ML estimates for real and hypothetical materials (not simulated directly):

GaAuBaO4(010) in #52 | ML-r2SCAN+U | occupied surface-state level above the bulk VBM 0.173 eV
ZrFr2S3(010) in #63 | ML-r2SCAN+rVV10 | occupied surface-state level above the bulk VBM 0.168 eV
Li15Br2N3Cl4(100) in #71 | ML-r²SCAN | occupied surface-state level above the bulk VBM 0.371 eV
InRbS2(210) in #33 | ML-r²SCAN | occupied surface-state level above the bulk VBM 0.488 eV